1. La2Sc5Nb6Sb2C9N (space group P3m1): ML-r2SCAN meta-GGA reflectance (633 nm) 48.3 %